README: all listed values are machine-learned estimates of what the stated method would give and should not be cited as calculations or measurements. Some random noise has been added.

For a system consisting of one Mn atom in an interstitial position and the O interstitial in adjacent positions in the SiGe lattice, the surrogate HSE06 pair binding strength (energy by which the neutral pair lies below its separate neutral constituents) is 0.54 eV.
Next is germanium containing an extra Cl atom between lattice sites attached to a vacancy decorated with one Bi on adjacent substitutional sites, where surrogate HSE06 puts the trap binding energy (last interstitial only, all species neutral, positive if trapped) at 2.31 eV.
This section concerns substitutional Cd immediately neighbouring substitutional Te in germanium, whose binding energy (energy released when two neutral defects form a neutral pair) in surrogate HSE06 is 2.21 eV.
Modelling a complex of Ta occupying one Si site and a single Pd interstitial at nearest-neighbour separation in SiGe (F-43m) with surrogate HSE06, one finds that the complex binding energy (sum of the two neutral formation energies minus that of the neutral pair) is 1.7 eV.
We report the surrogate HSE06 trap binding energy (last interstitial only, all species neutral, positive if trapped) for Ta at an interstitial site added to a monovacancy with three B substituted in its first shell in silicon as 4.5 eV.
Note on a single Sn2V defect in Si after capturing a single Nb interstitial: sequential binding energy (energy with which the preformed neutral cluster holds one further neutral interstitial) with surrogate HSE06 is 2.0 eV.
We report the surrogate HSE06 binding energy for an empty Si lattice site immediately neighbouring Ni on the Ge sublattice in SiGe (remark: all defects neutral) as 1.12 eV.
The entry for a single F atom replacing Si with a substitutional Ni atom as its nearest neighbour in silicon records the surrogate HSE06 pair binding strength (energy by which the neutral pair lies below its separate neutral constituents) as 2.0 eV.
When SiGe, ordered as zinc blende (the real alloy is random) with Cu at an interstitial site sitting right next to Ni substituting for Ge is treated with surrogate HSE06, the defect-pair binding energy (all species neutral, positive for attraction) is 1.97 eV.
With exchange and correlation described by surrogate HSE06, the binding energy (separated minus paired, all defects neutral) for the Al_Ge substitutional defect paired with Cr substituting for Ge at nearest-neighbour distance in SiGe (F-43m) is 0.66 eV.
